## melt-quenched amorphous Ba0.63Hf0.37O0.834N0.357
ML-r2SCAN+rVV10 results
remark: a learned potential made the glass
density: 6.57 g/cm³

## melt-quenched amorphous Te0.76B0.24O1.344N0.357
ML-r2SCAN+rVV10 results
remark: a learned potential made the glass
density: 5.02 g/cm³

## amorphous Si73K15Al12 oxide
ML-r2SCAN+rVV10 results
remark: a learned potential made the glass
density: 2.23 g/cm³

## melt-quenched amorphous Si0.82Zn0.18O1.213N0.404
ML-r2SCAN+rVV10 results
remark: a learned potential made the glass
density: 2.85 g/cm³

## melt-quenched amorphous Si0.6Ca0.4O0.817N0.522
ML-r2SCAN+rVV10 results
remark: a learned potential made the glass
density: 2.88 g/cm³

## melt-quenched amorphous Co46Si32C22
ML-r2SCAN results
remark: a learned potential made the glass
density: 6.37 g/cm³

## amorphous Ga68As7Ag5In20
ML-r2SCAN+rVV10 results
remark: a learned potential made the glass
density: 6.24 g/cm³

## amorphous In9Ta12Te70Se9
ML-r2SCAN+rVV10 results
remark: a learned potential made the glass
density: 6.05 g/cm³

## a-Ni50Zr42B8
ML-r2SCAN results
remark: a learned potential made the glass
density: 7.52 g/cm³

## melt-quenched amorphous 62.5GeO2·12.5Al2O3·23.9HfO2·1.1In2O3
ML-r2SCAN+rVV10 results
remark: a learned potential made the glass
density: 5.13 g/cm³

## melt-quenched amorphous 50.3HfO2·19.8B2O3·29.9TiO2
ML-r2SCAN+rVV10 results
remark: a learned potential made the glass
density: 5.97 g/cm³

## melt-quenched amorphous Ge54Sb22Te24
ML-r2SCAN+rVV10 results
remark: a learned potential made the glass
density: 5.60 g/cm³

## melt-quenched amorphous 58.4SnO2·33.5ZnO·8.1In2O3
ML-r2SCAN+rVV10 results
remark: a learned potential made the glass
density: 6.44 g/cm³

## melt-quenched amorphous Y21Se68S11
ML-r2SCAN+rVV10 results
remark: a learned potential made the glass
density: 4.60 g/cm³

## melt-quenched amorphous 54.2La2O3·33.3PbO·12.5Al2O3
ML-r2SCAN+rVV10 results
remark: a learned potential made the glass
density: 6.39 g/cm³

## melt-quenched amorphous 85.1ZrO2·14.9Al2O3
ML-r2SCAN+rVV10 results
remark: a learned potential made the glass
density: 5.03 g/cm³

## melt-quenched amorphous 52SnO2·36HfO2·12GeO2
ML-r2SCAN+rVV10 results
remark: a learned potential made the glass
density: 7.31 g/cm³

## a-Co63B37
ML-r2SCAN results
remark: a learned potential made the glass
density: 7.85 g/cm³

## melt-quenched amorphous 71Ta2O5·29La2O3
ML-r2SCAN+rVV10 results
remark: a learned potential made the glass
density: 7.41 g/cm³

## melt-quenched amorphous As18B19S63
ML-r2SCAN+rVV10 results
remark: a learned potential made the glass
density: 2.46 g/cm³

## amorphous Nb91Al9 oxide
ML-r2SCAN+rVV10 results
remark: a learned potential made the glass
density: 4.07 g/cm³

## melt-quenched amorphous As21Te23S56
ML-r2SCAN+rVV10 results
remark: a learned potential made the glass
density: 3.67 g/cm³

## amorphous Si55Mg20B16Ti9 oxide
ML-r2SCAN+rVV10 results
remark: a learned potential made the glass
density: 2.50 g/cm³

## amorphous Zn54Si25Hf21 oxide
ML-r2SCAN+rVV10 results
remark: a learned potential made the glass
density: 5.66 g/cm³

## melt-quenched amorphous 70.1SiO2·21.4B2O3·5.2Li2O·3.2Ta2O5
ML-r2SCAN+rVV10 results
remark: a learned potential made the glass
density: 2.42 g/cm³

## amorphous Sn52B26As13Ga9 oxide
ML-r2SCAN+rVV10 results
remark: a learned potential made the glass
density: 5.24 g/cm³

## melt-quenched amorphous Fe66Ti17H17
ML-r2SCAN results
remark: a learned potential made the glass
density: 6.70 g/cm³

## melt-quenched amorphous Si0.41B0.24Al0.18La0.17O1.326N0.253
ML-r2SCAN+rVV10 results
remark: a learned potential made the glass
density: 3.32 g/cm³

## melt-quenched amorphous 30.7Sc2O3·41.8ZrO2·27.5HfO2
ML-r2SCAN+rVV10 results
remark: a learned potential made the glass
density: 5.73 g/cm³

## melt-quenched amorphous 71.4SiO2·14.3B2O3·9.5TiO2·4.8Al2O3
ML-r2SCAN+rVV10 results
remark: a learned potential made the glass
density: 2.24 g/cm³

## melt-quenched amorphous Ga27Ge9As14Se50
ML-r2SCAN+rVV10 results
remark: a learned potential made the glass
density: 4.74 g/cm³

## melt-quenched amorphous 73.5SiO2·18.4MgO·8.1Y2O3
ML-r2SCAN+rVV10 results
remark: a learned potential made the glass
density: 2.92 g/cm³